Properties predicted by machine learning for materials that may not exist

Crystal; Symmetry; Case; Functional; Electron affinity (EA) [eV]
monoclinic LuPO₃(001); No. 11; from the bulk band edges; ML-HSE06; 1.56
monoclinic TiNaCs₂F₆(001); No. 12; from the bulk band edges; ML-r2SCAN+U; 0.78
monoclinic La₂Se₂O₁₀Te(100); No. 14; from the bulk band edges; ML-r2SCAN; 2.87
monoclinic BeCN₂(010); No. 7; from the bulk band edges; ML-r2SCAN; 2.01
ferric vanadate-II(001); -; from the bulk band edges; ML-r2SCAN+U; 4.86
α-calcium nitride(321); -; from the bulk band edges; ML-HSE06; 1.08
tetragonal FeSr₂TeO₆(110); No. 87; from the bulk band edges; ML-r2SCAN+U; 2.08
tetragonal C₄H₂P₂OCl₄(110); No. 113; from the bulk band edges; ML-r2SCAN+rVV10; 3.08